Approximate values: calculated results with some random noise added.

In the approximate HSE06 description of the H–vacancy complex (H_i–V_In) in bixbyite In2O3 (Ia-3, no. 206) (remark: the host may rearrange around v_In–H_i(+2); v_In(+2) can rearrange into a lower defect; the host may rearrange around v_In(+2)), the binding energy of the complex (Fermi level at the host's own trapped hole's level, > 0 is attractive) is about 0.53 eV.
Within the approximate r²SCAN approximation, the Eb(sol–vac) (attraction positive) for vacancy-mediated Cr diffusion on the Cu sublattice in Cu takes the value about 0.08 eV.
With approximate r²SCAN, the transition level (−/+) above Ev for As on Ge's site next to Si on Ge's site in rutile GeO2 (P42/mnm) is about 2.39 eV.
In this work, the migration energy (Em) for three-dimensional transport for vacancy-mediated N diffusion on the O sublattice in α-quartz O2Si (P3221, no. 154, 1+ charge state) (remark: r2SCAN's barrier changed by -0.33 eV from the smaller supercell to the larger, so it may not be converged in the cell's size; In r2SCAN a form with the empty site further from the guest, or the host further rearranged, lies up to 1.1 eV below the lowest compact form; The r2SCAN search in 72 sites also met a path whose top is at only about 3.4 eV) at the approximate HSE06 level is about 4.13 eV.
In approximate r²SCAN, the activation barrier for 3D migration (upper bound) associated with interstitial N (N_i) diffusion in 4H-CSi (P63mc, no. 186, 1- charge state) is 2.92 eV.
Approximate PBE0 transition level (0/2+) above Ev for As on Ge's site next to interstitial H in rutile GeO2 (P42/mnm): about 2.68 eV.
With approximate HSE06, the binding energy of the complex (neutral pair from neutral constituents, > 0 is attractive) for Ca on Hf's site next to Lu on Hf's site in monoclinic HfO2 (P21/c) (remark: the host may rearrange around Ca_Hf–Lu_Hf(0); the host may rearrange around Ca_Hf(0)) is 0.54 eV.
Next is the ZnSe(110)/InF3(01-12) heterointerface, where approximate r2SCAN+rVV10 with HSE06 band edges puts the valence band step from InF3 to ZnSe at 4.53 eV.
The short answer is that the approximate r2SCAN+rVV10 work of separation W_sep for C2/m TaTe2(20-1) on Cmcm LaRh(001) is about 1.15 J/m^2.
Within the approximate r²SCAN approximation, the segregation energy per defect for a Σ11(113) grain boundary in Cu with S in hole 2 and O for its tight atom, in a 2-fold cell takes the value about -0.2 eV.
Applied to the F–C complex (F_O–C_O) in monoclinic HfO2, approximate PBE0 gives the binding energy of the complex (C_O²⁻ + F_O⁺ ⇌ (C_O-F_O)⁻, > 0 is attractive) as about 0.6 eV.
Checked the approximate HSE06 metastable donor level (0/+) below Ec for the Nb–Mg complex (Nb_Ti–Mg_Ti) in rutile (O2Ti) (remark: sensitive to the host's soft mode; the host may rearrange around Mg_Ti–Nb_Ti(+1)) and got 2.81 eV.
With exchange and correlation described by approximate HSE06, the binding energy of the complex (neutral pair from neutral constituents, > 0 is attractive) for the Ge–F complex (Ge_In–F_O) in bixbyite In2O3 is about -0.1 eV.
For vacancy-mediated S diffusion on the O sublattice in polar orthorhombic HfO2 (Pca21, no. 29, 2+ charge state), we find the approximate r²SCAN activation barrier for 3D migration (upper bound) to be 2.41 eV.
Next is the PtSeS/PtTeS vdW heterojunction (remark: this method failed a lab check: barrier for holes), where approximate r2SCAN+rVV10 with HSE06 band edges puts the valence band step from PtSeS to PtTeS at 0.58 eV.
